These calculated values have been blurred a little, so none is exact

When the Mg-on-Hf substitution and Y on the Hf sublattice on neighbouring sites in monoclinic HfO2 is calculated with approximate HSE06 (remark: the host may rearrange around Mg_Hf(+1)), the defect-pair binding energy for Mg_Hf(+1) + Y_Hf(-1) → Mg_Hf–Y_Hf(0) is 1.2 eV.